crystal; functional; remark; work of separation per unit area [J m⁻²]
P63/mmc C(0001) on Pmn21 Cu2CdSiS4(110); ML-r2SCAN+rVV10; this method failed a lab check; 0.3
RuO2(110) (P4_2/mnm)/GeTe(100) (Fm-3m) junction, fit 2; ML-r2SCAN+rVV10; this method failed a lab check; 1.4
In(101) (I4/mmm)/TaSb2(10-1) (C2/m) junction, fit 3; ML-r2SCAN+rVV10; this method failed a lab check; 1.0
AuZn(110) (Pm-3m)/BN(0001) (P6_3/mmc) junction; ML-r2SCAN+rVV10; this method failed a lab check; 0.4
P63/mmc CaIn2P2(0001) on Pm-3m HfRu(110); ML-r2SCAN+rVV10; this method failed a lab check; 2.8
Pmn21 Cu2ZnSiS4(010) on Pnma Ir3Si4(100); ML-r2SCAN+rVV10; this method failed a lab check; 1.2
InGaO3(0001) (P6_3/mmc)/Cu2CdSnS4(001) (I-42m) junction; ML-r2SCAN+rVV10; this method failed a lab check; 0.5
K(111) (Im-3m)/CaPdF6(01-12) (R-3) junction; ML-r2SCAN+rVV10; this method failed a lab check; 3.5